Estimates for ideal, clean interfaces

compound, method, remark, result
tetragonal BaTiO3(100) with a cubic NiSi2(111) overlayer, ML-r²SCAN+rVV10, this method failed a lab check: work of separation, work of separation (WoS) 1.34 J/m^2
tetragonal BaO2(001) with a TiSi2(111) [Fddd] overlayer, ML-r²SCAN+rVV10, this method failed a lab check: work of separation, work of separation (WoS) 3.19 J/m^2
orthorhombic Cs2S(100) with a cubic Al(110) overlayer, ML-r²SCAN+rVV10, this method failed a lab check: work of separation, work of separation (WoS) 0.33 J/m^2
trigonal SrMg2Bi2(0001) with a hexagonal Mg(0001) overlayer, ML-r²SCAN+rVV10, this method failed a lab check: work of separation, work of separation (WoS) 0.74 J/m^2
Pd(111)–Ta-terminated 211 MAX-structured Ta2AlC(0001) interface, ML-r²SCAN+rVV10, "this method has passed no lab check, and failed one on pairs that react", interfacial cleavage energy 5.45 J/m^2
hexagonal Nb2GaC(0001) with a cubic HfMo2(110) overlayer, ML-r²SCAN+rVV10, -, work of separation (WoS) 4.59 J/m^2
R-3m CuCrO2(1-102) on F-43m CdS(100), ML-r²SCAN+rVV10, -, work of separation (WoS) 0.79 J/m^2
tetragonal HgCdTe2(112) [zincblende (110)] with a hexagonal TaB2(10-12) overlayer, ML-r²SCAN+rVV10, this method failed a lab check: work of separation, work of separation (WoS) 2 J/m^2
cubic YRh2(111) with a tetragonal FePt(101) overlayer, ML-r²SCAN+rVV10, -, work of separation (WoS) 3.33 J/m^2
hexagonal Hf(10-10) with an orthorhombic Hf3AlN(021) overlayer, ML-r²SCAN+rVV10, -, work of separation (WoS) 4.72 J/m^2
P4/mmm MnGa(001) on I4/mmm WSi2(110), ML-r²SCAN+rVV10, -, work of separation (WoS) 3.95 J/m^2
Pnma ZrGe(010) on P-3m1 SrMg2N2(10-11), ML-r²SCAN+rVV10, this method failed a lab check: work of separation, work of separation (WoS) 1.42 J/m^2
Fm-3m CeO2(111) on R-3m Bi2Te2S(0001), ML-r²SCAN+rVV10, -, work of separation (WoS) 0.3 J/m^2
cubic Rb2PtCl6(111) with an orthorhombic SrH2(100) overlayer, ML-r²SCAN+rVV10, -, work of separation (WoS) 0.55 J/m^2
cubic PbTe(110) with a cubic NdPdBi(110) overlayer, ML-r²SCAN+rVV10, -, work of separation (WoS) 1.41 J/m^2
C2/m Nb2Se(001) on Pnnm Ti2Se(100), ML-r²SCAN+rVV10, -, work of separation (WoS) 2.15 J/m^2
monoclinic LuNbO4(010) with a tetragonal CrO2(100) overlayer, ML-r²SCAN+rVV10, this method failed a lab check: work of separation, work of separation (WoS) 1.01 J/m^2
rhombohedral LaCuO3(10-14) with a hexagonal Mg(10-10) overlayer, ML-r²SCAN+rVV10, -, work of separation (WoS) 5.34 J/m^2
cubic CuI(110) with a cubic CsCl(110) overlayer, ML-r²SCAN+rVV10, -, work of separation (WoS) 0.28 J/m^2
Fd-3m LuIr2(111) on I4/mmm WSi2(001), ML-r²SCAN+rVV10, -, work of separation (WoS) 4.81 J/m^2
cubic Ca2Ta2O7(100) with a cubic ScNi2(100) overlayer, ML-r²SCAN+rVV10, this method failed a lab check: work of separation, work of separation (WoS) 1.25 J/m^2
TiAl(101)–TiSi2(111) (C54 type) interface, ML-r²SCAN+rVV10, "this method has passed no lab check, and failed one on pairs that react", interfacial cleavage energy 3 J/m^2
orthorhombic Ti2Se(100) with a cubic Ca(111) overlayer, ML-r²SCAN+rVV10, -, work of separation (WoS) 1.72 J/m^2
cubic Na2S(111) with a cubic AgCl(100) overlayer, ML-r²SCAN+rVV10, -, work of separation (WoS) 0.6 J/m^2